A fitted model's guesses

We ran ML-HSE on Mo18WTa2Al3La4Bi2 (P-3) and found that its density is 9 g cm⁻³.
When C4H4BaO6 (P21/c) is calculated with ML-r2SCAN+rVV10, the ΔE to next CB is 0.0 eV.
When the H_i defect in BaGeTeO6 (P312) (defect formation energy minimized over growth conditions) is calculated with ML-r2SCAN with HSE06 band edges (remark: further charges may be stable), the formation energy E_f of the defect with charge +1 for a Fermi level at the top of the valence band is -2.2 eV.
We ran ML-r²SCAN on Lu11Y5O24 (P1) (at 300 K) and found that its phonon frequency below which 90% of the heat is carried is 93 cm^-1.